These notes report only estimates from a machine-learned model of what the named methods would give, not calculations or measurements. Some random noise has been added.

We report the surrogate HSE06 neutral-state binding energy for a complex of a substitutional Cd atom and the P-on-Ge substitution at nearest-neighbour separation in Ge (Fd-3m) as about 1.8 eV.
Going by surrogate HSE06, the neutral-pair binding energy (positive when the pair is more stable than its separate neutral parts) for the first-neighbour pair formed by Sb on a host lattice site and Mo occupying one Si site in silicon should be 1.3 eV.
For the O_i defect at the Si(001) face beneath a layer of Gd (hcp) (remark: an idealized interface), we find the surrogate r2SCAN segregation energy (minimum dopant energy over interface sites minus its energy within the semiconductor) to be about -1.46 eV.
The dopant segregation energy (best interface site relative to the semiconductor interior, negative if the interface is preferred) for substitutional Se on the Si site at the interface of amorphous Ta0.8Zr0.2O2.4 on SiGe3(001) (remark: an idealized interface; a learned potential made the glass), according to surrogate r2SCAN, is about -1.6 eV.
Turning to a defect pair in SiGe (F-43m) with a vacancy left by a missing Ge atom next to one In atom in place of a host Ge atom, the surrogate HSE06 pair stabilization energy (energy saved by combining two neutral defects into a neutral complex) amounts to about 1.39 eV.
We report the surrogate HSE06 neutral binding energy (referenced to the two isolated neutral defects, positive if pairing is favoured) for vanadium occupying one Hf site with an extra vanadium atom between lattice sites as its nearest neighbour in HfSiO4 (I41/amd) as about 3.5 eV.
With exchange and correlation described by surrogate HSE06, the full dissociation energy (cost of separating the cluster into a vacancy and individual dopants, all neutral) for a vacancy with one S and one Sb on neighbouring lattice sites in silicon is about 4.4 eV.
The segregation energy per atom (most stable interface position minus a position inside the semiconductor) for a single Ti interstitial in the interfacial region of TaGe2/Si(110) (remark: an idealized interface), according to surrogate r2SCAN, is -2.0 eV.
The surrogate r2SCAN result for the dopant segregation energy (positive if the dopant prefers the semiconductor interior to every interface site) of the ErSi/SiGe(001) interface with the S-on-Si substitution (remark: an idealized interface) is -5.4 eV.
For the Fe_i defect sitting between the RhSi film and the Ge(001) surface (remark: an idealized interface), the surrogate r2SCAN dopant segregation energy (best interface site relative to the semiconductor interior, negative if the interface is preferred) is -2.18 eV.
